Estimates for ideal, clean interfaces

## Fm-3m Pt(110) on I-42d MgGeP2(100)
ML-r2SCAN+rVV10 results
remark: this method failed a lab check: work of separation
work of separation: 3.47 J/m²

## Pm-3n V3Sb(100) on Pm-3n Mo3Si(111)
ML-r2SCAN+rVV10 results
work of separation: 4.47 J/m²

## LaNi₂(111) on top of MgBe₂N₂(0001)
ML-r2SCAN+rVV10 results
remark: this method failed a lab check: work of separation
work of separation: 1.37 J/m²

## P6/mmm ScB2(0001) on C2/m Nb6C5(021)
ML-r2SCAN+rVV10 results
work of separation: 4.25 J/m²

## ZrC(100) on top of Cs₂PbCl₆(100)
ML-r2SCAN+rVV10 results
remark: this method failed a lab check: work of separation
work of separation: 0.31 J/m²

## Pm-3m LaPd3(100) on P4mm BaTiO3(110)
ML-r2SCAN+rVV10 results
remark: this method failed a lab check: work of separation
work of separation: 1.3 J/m²

## Cu₃PSe₄(010) on top of hexagonal ZnS(101̄0) [4H polytype]
ML-r2SCAN+rVV10 results
work of separation: 0.55 J/m²

## Pd(001) bonded to SiC(110) (zinc blende structure)
ML-r2SCAN+rVV10 results
remark: this method failed its lab check
work of separation: 3.63 J/m²

## Ag(100) on top of Cr₃C₂(101)
ML-r2SCAN+rVV10 results
work of separation: 2.39 J/m²

## Cu₃TaS₄(110) on top of Y₂O₃(110)
ML-r2SCAN+rVV10 results
work of separation: 1.04 J/m²

## Hf₂Si(211) on top of ZrN(100)
ML-r2SCAN+rVV10 results
work of separation: 2.25 J/m²

## Fm-3m Mg2Sn(110) on F-43m GaAs(110)
ML-r2SCAN+rVV10 results
work of separation: 0.76 J/m²

## SrPd₂(110) on top of LaSn₃(110)
ML-r2SCAN+rVV10 results
work of separation: 2.28 J/m²

## BaAg₂(011) on top of HfH₂(101)
ML-r2SCAN+rVV10 results
work of separation: 1.15 J/m²

## CoF₂(110) on top of TmNiSb(100)
ML-r2SCAN+rVV10 results
work of separation: 1.41 J/m²

## MgTe(112̄0) on top of TmOI(001)
ML-r2SCAN+rVV10 results
work of separation: 0.19 J/m²

## Ta₂C(0001) on top of Cu₃Au(100)
ML-r2SCAN+rVV10 results
work of separation: 4.74 J/m²

## RuAl(110) on ZnGa2O4(001) (spinel structure)
ML-r2SCAN+rVV10 results
remark: this method failed a lab check: a work of adhesion's change between two substrates
work of separation: 1.4 J/m²

## ZrSi(010) on top of Si₃Ge(112) [diamond structure (110)]
ML-r2SCAN+rVV10 results
remark: this method failed a lab check: work of separation
work of separation: 2.14 J/m²

## Fm-3m Li2Se(110) on Pnma SrCO3(001)
ML-r2SCAN+rVV10 results
work of separation: 0.68 J/m²

## PdCoO₂(011̄5) on top of TlBiS₂(0001)
ML-r2SCAN+rVV10 results
remark: this method failed a lab check: work of separation
work of separation: 1.04 J/m²

## AlSb(110) on top of RbHoS₂(101̄4)
ML-r2SCAN+rVV10 results
work of separation: 0.47 J/m²

## Aea2 Si2CN4(100) on F-43m LiAlGe(110)
ML-r2SCAN+rVV10 results
work of separation: 1.27 J/m²

## Ni₃Sn₄(100) on top of Ti₂O₃(011̄2)
ML-r2SCAN+rVV10 results
work of separation: 1.79 J/m²